Estimates, from a fitted model

# ML-estimated band gap [eV]; ML-estimated melting temperature T_m [kelvins]; ML-estimated enthalpy of formation [eV/at.]; ML-estimated shear modulus μ [GPa]
SnHgNa₂S₄ | 2.37 990 -0.79 8.9
Na₀.₀₃Li₂.₉₇Bi | 0.65 1100 -0.59 21.7
FeAg₂.₁₃Na₀.₈₇I₆O₁₈ | 2.32 740 -0.58 18.1
GaSm₃S₆ [Cmc2₁] | 2.71 1600 -2.01 32.1
Zr₃Y₁₂Sm₄Te₁₂O₁₈ | 1.24 2000 -2.99 34.6
Al₁.₈₅Fe₀.₁₅O₃ | 4.47 2000 -3.33 121
DyPSe₄ | 1.90 1200 -0.98 16.6
ZnSe0.85O0.15 | 2.30 1600 -0.94 29.5